Estimates, from a fitted model

# ML-estimated work function [eV]; ML-estimated bulk modulus [GPa]
CoGe<sub>2</sub> (cobalt digermanide), 4.76, 140
La<sub>3</sub>AgGeS<sub>7</sub>, 4.66, 64
Te2Se (Pmn21), 5.08, 21
Tl<sub>3</sub>SbSe<sub>3</sub>, 4.65, 19
CoBi<sub>2</sub>O<sub>4</sub>, 5.01, 57
KNd<sub>2</sub>CuSe<sub>4</sub>, 3.91, 46
DyGe2O2, 3.82, 90
cubic La<sub>0.58</sub>Cd<sub>0.42</sub>B<sub>6</sub> (Pm-3m), 3.20, 180
La0.83Sr0.17B6, 2.52, 170
MgS<sub>2</sub>, 4.83, 68
Er2CuO4, 5.09, 150
In2.97Al0.03Se4, 4.91, 32
Zr<sub>3</sub>Ge<sub>2</sub>, 3.78, 130
K5Sn4CNO7, 3.77, 29
SnAs<sub>2</sub>O<sub>4</sub>, 5.36, 32
Ta<sub>2</sub>SiTe<sub>4</sub>, 4.44, 49
Ti<sub>5.024</sub>Al<sub>0.336</sub>Si<sub>2.528</sub>Sn<sub>0.112</sub>, 4.01, 130
cubic GdS<sub>13</sub> (Fm-3c), 4.88, 15
Ba<sub>7</sub>H<sub>12</sub>Cl<sub>2</sub>, 2.77, 31
TlBi<sub>0.41</sub>Sb<sub>0.59</sub>Te<sub>2</sub>, 4.76, 35
Al2Ni (Fm-3m), 4.66, 120
Zn<sub>0.48</sub>Pb<sub>1.52</sub>N<sub>2</sub>, 4.39, 80
Y<sub>0.4</sub>Zr<sub>0.6</sub>, 3.33, 63
Nd3CoO6, 4.11, 140
Er<sub>0.15</sub>Cr<sub>0.85</sub>, 3.92, 120
cubic SnH<sub>5</sub>CN<sub>2</sub>Cl<sub>3</sub> (Pm-3m), 5.02, 11
CsFe2Br2, 2.58, 19
SnAs2S6, 5.13, 19
Ca<sub>0.9</sub>La<sub>0.1</sub>B<sub>6</sub>, 2.83, 170
Ag6CoSe4, 4.88, 59